## Al0.4375Ga0.5625As0.6875P0.3125/GaP heterojunction grown on ZnS0.8125Se0.1875(110)
ML-HSE06 + SOC results
remark: this method failed a lab check
E_v(Al0.4375Ga0.5625As0.6875P0.3125) - E_v(GaP): 0.28 eV

## amorphous Y59Si33Ti8 oxynitride with 17% N
ML-r2SCAN meta-GGA results
remark: a learned potential made the glass
formation energy per atom: -3.12 eV/atom

## LaNd2Ru2O4S2 in I4/mmm, no. 139
ML-r2SCAN+rVV10 results
intraband plasma frequency: 2.46 eV

## a-ZrO2-PbO-SiO2 (molar ratio 55:34:11)
ML-r2SCAN+rVV10 results
remark: a learned potential made the glass
formation energy per atom: -2.95 eV/atom